Machine-learning estimates, not calculations

Within ML-predicted HSE06, Br on As's site next to C on In's site in CuAu-I ordered InGaAs2 in P-4m2 (an ordered alloy) is found to have an E_bind (Fermi energy at mid-gap, positive means attraction) of -0.17 eV.

Within surrogate HSE06, interstitial vanadium diffusion in InP (q=+2) is found to have a migration barrier of 1.39 eV.

A gold substitutional neighboring an interstitial beryllium atom (Au_Si–Be_i) in Si was studied in estimated HSE06, where its E_bind ((Au_Si-Be_i)• from Au_Si× + Be_i•, positive means attraction) equals 1.35 eV.

Within ML-estimated HSE06, La_i diffusion in GaSb (q=+3) is found to have a migration barrier of 1.4 eV.

Within ML-HSE06, chlorine at the oxygen position neighboring magnesium at the germanium position (ClO–MgGe) in hexagonal GeO2 is found to have an E_bind ((Cl_O-Mg_Ge)′ from Cl_O• + Mg_Ge′′, positive means attraction) of 2.49 eV.

Within estimated HSE06, rhenium at the gallium position neighboring tungsten at the gallium position (ReGa–WGa) in GaAs (remark: shallow levels aren't counted) is found to have an acceptor ionization energy (-/0) of 1.15 eV.

W on In's site next to interstitial Ni in bixbyite In2O3 in Ia-3 was studied in surrogate HSE06, where its E_bind (neutral pair from neutral constituents, positive means attraction) equals 0.53 eV.

Within surrogate HSE06, scandium at the carbon position neighboring vanadium at the carbon position in 4H-SiC is found to have an E_bind ((Sc_C-vanadium_C)•• from Sc_C• + vanadium_C•, positive means attraction) of 0.74 eV.